Within ML-DFT-r2SCAN, SbHfSn (space group Pnma) is found to have a bulk modulus of 91 GPa.
Within ML-DFT-HSE06, CrO(OH) (space group R3m) is found to have an electronic permittivity of 3.99.
The (101) surface plane of aluminum thiophosphate (AlPS4) (space group I-4) (from the bulk band edges) was studied in ML-DFT-HSE06, where its ionization energy equals 7.32 eV.
Within ML-DFT-r2SCAN, Cd2Se3S (space group Fmmm) (remark: without LO-TO splitting) is found to have a top optical phonon of 341 cm-1.
Within ML-DFT-r2SCAN, the P2MnGaO6 (011) surface (space group P21/c) is found to have a surface energy of 0.54 J/m2.
Within ML-r2SCAN with hybrid band edges, amorphous Ti0.7Hf0.3O2 on InGaAs2 (remark: a learned potential made the glass; this method failed a lab check) is found to have an electron barrier of 1.66 eV.
amorphous S39Se61 was studied in ML-r2SCAN+rVV10 (remark: a learned potential made the glass), where its formation energy equals 0.11 eV/atom.
P-3m1 CaMg2N2(10-11) on Ibam Na3AgO2(011), fit 2 was studied in ML-r2SCAN+rVV10 (remark: this method failed a lab check), where its work of separation equals 1.04 J/m².
glassy Ga0.74As0.19Te0.07 was studied in ML-r2SCAN+rVV10 (remark: a learned potential made the glass), where its density equals 5.48 g/cm³.
the interface between FeAs and N-terminated diamond(111) was studied in ML-r2SCAN with HSE06 band edges (remark: this method failed a lab check), where its electron barrier equals 1.17 eV.
Within ML-DFT-r2SCAN, a GaTi gate on a-ZrO2 (remark: a learned potential made the glass; this method failed a lab check) is found to have an effective work function of 3.93 eV.
Within ML-r2SCAN+rVV10, amorphous Si57Y30Ca13 oxide (remark: a learned potential made the glass) is found to have a density of 3.40 g/cm³.
Within ML-DFT-r2SCAN, Ca2RhSi (space group Amm2) is found to have a plasma frequency of 3.83 eV.
Within ML-DFT-r2SCAN, MgAl2Si6 (space group Pm) is found to have a plasma frequency of 1.93 eV.
(B,Y)Ox-inserted amorphous SiO2/HfO2 (inserted cations: 75% B, 25% Y) was studied in ML-DFT-r2SCAN (remark: a learned potential made the glass; this method failed a lab check; the HfO2 is largely crystalline), where its threshold shift equals -0.229 V.
monoclinic double perovskite Sr2InNbO6 was studied in ML-DFT-HSE06, where its electronic permittivity equals 4.07.